These calculated values have been blurred a little, so none is exact.

Result for a Co(0001) contact to monolayer ZrSe3 (remark: the sheet didn't stay whole), approximate r2SCAN+rVV10 level, unrelaxed work of adhesion: about 2.2 J m-2.
Q: What is the approximate r²SCAN unrelaxed W_sep for Al3Y on amorphous SiO2 (remark: a learned potential made the glass)? A: about 1.4 J m-2.
Question: For a W(110) contact to monolayer HfS2 (remark: the sheet didn't stay whole), what is the unrelaxed work of adhesion in approximate r2SCAN+rVV10? Answer: 2.73 J m-2.
The approximate r²SCAN number for the unrelaxed W_sep of a crystalline Ir3Al gate electrode on HfSiO4 (remark: a learned potential made the glass) is 1.9 J m-2.
The unrelaxed W_sep obtained with approximate r²SCAN for a FeW gate electrode on SiO2 (remark: a learned potential made the glass) is 1.29 J m-2.
The approximate r2SCAN+rVV10 unrelaxed work of adhesion for a NiSi2(111) contact to monolayer ZrNCl is about 0.1 J m-2.
At the approximate r2SCAN+rVV10 level, the unrelaxed work of adhesion for monolayer WSSe (S side down) on NbC(100) is about 1.1 J m-2.
For a Pt3Au gate electrode on SiO2 (remark: a learned potential made the glass), approximate r²SCAN gives the unrelaxed W_sep as about 0.4 J m-2.
